| Formula | Space group | Functional | Remark | Result |
|---|---|---|---|---|
| Ag2HfGeO5 | No. 12 | ML-DFT-r2SCAN | - | estimated Eg 1.48 eV |
| Be3Ru/a-ZrO2 gate stack | - | ML-DFT-r2SCAN | a learned potential made the glass | unrelaxed work of adhesion 3.55 J m-2 |
| amorphous tin gallium silicon oxide (Ga/(Sn+Ga+Si) = 0.33, Si/(Sn+Ga+Si) = 0.13) | - | ML-r2SCAN with HSE06's shift | a learned potential made the glass; this method failed a lab check | estimated Tauc gap 2.73 eV |
| I-42m Cu2CdSiTe4(001) on I4/mcm FeAl2(110) | - | ML-r2SCAN+rVV10 | this method failed a lab check | work of separation (WoS) 1.46 J m-2 |